Machine-learning estimates for real and hypothetical materials

Crystal & Theory & Remark & Energy of formation [eV atom⁻¹] \\
\hline
Sc0.39Ta0.31Ti0.23La0.07Ox glass & ML-r2SCAN+rVV10 & a learned potential made the glass & -3.44 \\
glassy Co–Ba–P (56 at.% Co, 15 at.% Ba and 29 at.% P, density 2.628 g/cm³) & ML-r2SCAN+rVV10 & a learned potential made the glass & -0.28 \\
amorphous Zr95Si5 oxide & ML-r2SCAN+rVV10 & a learned potential made the glass & -3.63 \\
Hf–Ag–Sb–Te glass (30 at.% Hf, 4 at.% Ag, 35 at.% Sb and 31 at.% Te) & ML-r2SCAN+rVV10 & a learned potential made the glass & -0.37 \\
SiHfWOx glass (Si:Hf:W = 78:18:4) & ML-r2SCAN+rVV10 & a learned potential made the glass & -3.05 \\
La–As–Te glass (6 at.% La, 50 at.% As and 44 at.% Te) & ML-r2SCAN+rVV10 & a learned potential made the glass & -0.01 \\
glassy Co–W–B (71 at.% Co, 5 at.% W and 24 at.% B) & ML-DFT-r2SCAN & a learned potential made the glass & 0.04 \\
Bi–Ta–Sb–S glass (49 at.% Bi, 8 at.% Ta, 8 at.% Sb and 35 at.% S) & ML-r2SCAN+rVV10 & a learned potential made the glass & -0.24 \\
Co–Si–P glass (47 at.% Co, 24 at.% Si and 29 at.% P) & ML-DFT-r2SCAN & a learned potential made the glass & -0.26 \\
Ga–Ge–Se glass (18 at.% Ga, 34 at.% Ge and 48 at.% Se) & ML-r2SCAN+rVV10 & a learned potential made the glass & -0.27 \\
Sb–Te–Se glass (22 at.% Sb, 3 at.% Te and 75 at.% Se) & ML-r2SCAN+rVV10 & a learned potential made the glass & -0.04 \\
amorphous Si77Ir18H5 at 2.071 g/cm³ & ML-r2SCAN+rVV10 & a learned potential made the glass & -0.03 \\
W–Si–H glass (12 at.% W, 70 at.% Si and 18 at.% H, density 2.243 g/cm³) & ML-r2SCAN+rVV10 & a learned potential made the glass & 0.20 \\
Si0.42Ca0.3Zr0.22B0.06Ox glass & ML-r2SCAN+rVV10 & a learned potential made the glass & -3.24 \\
Ag–Te–Se glass (20 at.% Ag, 55 at.% Te and 25 at.% Se) & ML-r2SCAN+rVV10 & a learned potential made the glass & 0.06 \\
glassy Fe–Ta (61 at.% Fe and 39 at.% Ta) & ML-DFT-r2SCAN & a learned potential made the glass & 0.14 \\
La0.43Ti0.26Nb0.23Ta0.08Ox glass & ML-r2SCAN+rVV10 & a learned potential made the glass & -3.44 \\
amorphous As48Sb14Pt14Te24 & ML-r2SCAN+rVV10 & a learned potential made the glass & -0.07 \\
In0.54Zn0.28Al0.13Ga0.05Ox glass & ML-r2SCAN+rVV10 & a learned potential made the glass & -1.93 \\
Ge0.75Nb0.25Ox glass & ML-r2SCAN+rVV10 & a learned potential made the glass & -2.03 \\
glassy Ca–Cu–Si (77 at.% Ca, 16 at.% Cu and 7 at.% Si) & ML-DFT-r2SCAN & a learned potential made the glass & -0.02 \\
amorphous Si65Zr35 oxynitride with 16% N & ML-r2SCAN+rVV10 & a learned potential made the glass & -2.83 \\
aluminum lanthanum oxide glass (La/(Al+La) = 0.43) & ML-r2SCAN+rVV10 & a learned potential made the glass & -3.48 \\
amorphous In68Al11Ga11Sn10 oxide & ML-r2SCAN+rVV10 & a learned potential made the glass & -1.96 \\